ML estimates for known or invented materials (not first-principles results)

GaTaO4 (gallium tantalate) [C2/m], O_i defect by ML-r2SCAN with HSE06 band edges (remark: further charges may be stable) -> (+/0) CTL above the VBM 1.79 eV